| formula | symmetry | case | method | remark | result |
|---|---|---|---|---|---|
| ZnO/In0.25Ga0.75N on GaN(10−10) | - | - | ML-HSE06 + SOC | this method failed a lab check | barrier height for electrons going from ZnO to In0.25Ga0.75N -0.26 eV |
| Sr2CaH6 | P21/c | (001) surface | ML-r2SCAN+rVV10 | - | γ_surf 0.61 J m⁻² |
| RuFe4C3 | Cmcm, No. 63 | - | ML-r²SCAN | - | shear modulus of elasticity 97 GPa |
| FeHoF6 | R-3, No. 148 | (01-12) face | ML-r2SCAN+U | 4f levels left out | E_vac − E_VBM 9.25 eV |
| Tl4K2CuHf2O8 | P42/mnm, No. 136 | - | ML-r²SCAN | without LO-TO splitting | ω_max(Γ) 742 1/cm |
| amorphous Ti58Hf42 oxynitride with 30% N | - | - | ML-r²SCAN | a learned potential made the glass | static dielectric constant 28.8 |
| Hf0.77Zr0.14Ca0.09O1.91 glass | - | - | ML-r2SCAN+rVV10 | a learned potential made the glass | ρ 8.42 g/cc |
| Co2OGa | Fm-3m, No. 225 | (331) face | ML-r²SCAN | - | workfunction 4.66 eV |